Rough figures, taken from calculations and perturbed at random

When Al on Si's site next to Zr on Si's site in alpha-quartz SiO2 (P3221) is calculated with approximate hybrid DFT (HSE06), the transition level below conduction band (0/-1) is 6.08 eV.